Estimated by a model fitted to DFT

With estimated r2SCAN+rVV10, we obtain for Ca$_3$BiN(110) [Pm-3m] on top of BeSiN$_2$(010) [Pna2$_1$] a work of separation per unit area of 1.11 J/m².
Calculations on Ti(0001) [P6$_3$/mmc] on top of Y$_2$BiO$_2$(103) [I4/mmm] with estimated r2SCAN+rVV10 yield a work of separation per unit area of 2.59 J/m².
With estimated r2SCAN+rVV10, we obtain for Be(0001) on Mo2B(101) (CuAl2 structure) (remark: this method has passed no lab check, and failed one on pairs that react) an interface separation energy of 4.22 J/m².
With estimated r2SCAN+rVV10, we obtain for YCo$_5$(10-10) [P6/mmm] on top of YRh$_2$(100) [Fd-3m] a work of separation per unit area of 3.73 J/m².
With estimated r2SCAN+rVV10, we obtain for P63/mmc Lu(10-10) on Fm-3m Yb(100) a work of separation per unit area of 1.82 J/m².
With estimated r2SCAN+rVV10, we obtain for R-3c TeO3(01-12) on Pnma GdGaO3(110) a work of separation per unit area of 2.98 J/m².
With estimated r2SCAN+rVV10, we obtain for Fm-3m ThN(111) on Pnma GeS(100) (remark: this method failed a lab check: work of separation) a work of separation per unit area of 2.29 J/m².
Calculations on ZrB$_2$(10-11) [P6/mmm] on top of ScB$_{12}$(111) [Fm-3m] with estimated r2SCAN+rVV10 yield a work of separation per unit area of 4.75 J/m².
Calculations on Pm-3m BaMoO3(111) on Fm-3m LaS(100) with estimated r2SCAN+rVV10 yield a work of separation per unit area of 1.48 J/m².
Calculations on Fm-3m ZrB12(100) on Fd-3m Si(100) with estimated r2SCAN+rVV10 (remark: this method failed a lab check: work of separation) yield a work of separation per unit area of 2.86 J/m².
Calculations on Cmcm CaTi2O4(001) on Fm-3m Co(110) with estimated r2SCAN+rVV10 yield a work of separation per unit area of 2.45 J/m².
Calculations on Hf(10-11) [P6$_3$/mmc] on top of AuBr(001) [P4$_2$/ncm] with estimated r2SCAN+rVV10 (remark: this method failed a lab check: work of separation) yield a work of separation per unit area of 3.32 J/m².